# Values estimated by a neural network for real and hypothetical materials (not simulated directly)

At the ML-r2SCAN+rVV10 level, a (0001)-oriented rhombohedral Al3Mg3Sb5 surface (R-3c, rhombohedral) shows a surface energy of 0.49 J/m². At the ML-r2SCAN+rVV10 level, a (1 3 -3)-oriented monoclinic AgBeInO3 surface (Cc, monoclinic) shows a surface energy of 1.17 J/m². At the ML-r2SCAN+rVV10 level, a (2 1 0)-oriented tetragonal NiPZr4 surface (P4/mcc, tetragonal) shows a surface energy of 2.13 J/m². According to ML-DFT (r2SCAN), a (1 1 0)-oriented tetragonal GePd2 surface (I4/mmm, tetragonal) has a surface energy of 1.09 J/m². At the ML-r2SCAN+rVV10 level, the (110) surface of Na2CdSnOS3 (Pc) shows a surface energy of 0.48 J/m². According to ML-DFT (r2SCAN), a (0 0 1)-oriented triclinic Al2BiKO12Ti2Y2 surface (P1, triclinic) has a surface energy of 1.04 J/m². At the ML-r2SCAN+rVV10 level, a (7 0 -1)-oriented monoclinic Ag2Se2SnTe2Zn surface (C2, monoclinic) shows a surface energy of 0.45 J/m². At the ML-DFT (r2SCAN) level, a (10-17)-oriented rhombohedral IrRh3Y2 surface (R-3m, rhombohedral) shows a surface energy of 1.97 J/m². At the ML-DFT (r2SCAN) level, a (1 0 1)-oriented monoclinic IrO7Ta2 surface (P2_1/c, monoclinic) shows a surface energy of 1.31 J/m². According to ML-DFT (r2SCAN), a (11-20)-oriented trigonal Ca7LaN3 surface (P3m1, trigonal) has a surface energy of 0.62 J/m². According to ML-DFT (r2SCAN), the (0001) surface of Ta8Mn3Zn9Ir2 (R3m) has a surface energy of 2.13 J/m². According to ML-DFT (r2SCAN), a (1 1 0)-oriented cubic ScTa2Tc surface (Fm-3m, cubic) has a surface energy of 2.06 J/m².